# Predictions of a model fitted to DFT for known or invented materials

ML-HSE06 run on As1 Ca1 F1 Os1 in P4/nmm finished: predicted energy gap = 0.00 eV
ML-HSE06 run on Ag3 Na1 O4 in Pm-3n finished: predicted energy gap = 0.00 eV
ML-HSE06 run on Bi1 H2 In1 S4 in P2_1/c finished: predicted energy gap = 2.45 eV
ML-HSE06 run on CsTlSe3 in I4cm finished: predicted energy gap = 1.57 eV
ML-HSE06 run on Gd8TlIn7O24 in P-1 finished: predicted energy gap = 3.64 eV
ML-HSE06 run on B1 O6 Ta1 Ti1 in P-42_1m finished: predicted energy gap = 3.58 eV
ML-HSE06 run on Ca2 N6 Ru1 in R-3m finished: predicted energy gap = 0.84 eV
ML-HSE06 run on Ba12Zr9W2O36 in Cmmm finished: predicted energy gap = 3.95 eV
ML-HSE06 run on HfPt2O4·2H2O in Fddd finished: predicted energy gap = 2.53 eV
ML-HSE06 run on Ca1 Cr2 Hf1 O6 in R3 finished: predicted energy gap = 4.53 eV
ML-HSE06 run on As3 F9 O3 Sb2 in P4bm finished: predicted energy gap = 5.23 eV
ML-HSE06 run on B7 Cu16 Sr6 in I-43d finished: predicted energy gap = 0.00 eV
ML-HSE06 run on Al1 Nb1 O4 in I4_1/a finished: predicted energy gap = 4.59 eV
ML-HSE06 run on Cu6 O8 Ta1 in F222 finished: predicted energy gap = 1.24 eV
ML-PBE0 run on Al8 Ga8 Mg6 Mn1 O32 Zn1 in P1 finished: predicted energy gap = 3.99 eV
ML-HSE06 run on B2 Cs1 Rb2 S12 Ta3 in Amm2 finished: predicted energy gap = 2.07 eV
ML-GW (G₀W₀@r2SCAN) run on Hf2SnGeO7 in C2/m finished: predicted energy gap = 4.07 eV
ML-HSE06 run on Fe10 Mn2 O23 Sr4 Th2 in Cc finished: predicted energy gap = 1.87 eV
ML-HSE06 run on Al8 Ba6 S15 Se5 Sr2 in Pbca finished: predicted energy gap = 3.88 eV
ML-HSE06 run on C7H6ClN5Zn in Cc finished: predicted energy gap = 4.85 eV
ML-HSE06 run on Ge4 O13 W1 Zr1 in C2/m finished: predicted energy gap = 3.29 eV
ML-DD-r2SCANH with spin-orbit coupling run on LaY5O9 in Cm finished: predicted energy gap = 6.31 eV
ML-HSE06 run on O6 Pa1 Si1 V1 in P312 finished: predicted energy gap = 2.64 eV
ML-HSE06 run on AuTe2F in Cm finished: predicted energy gap = 0.04 eV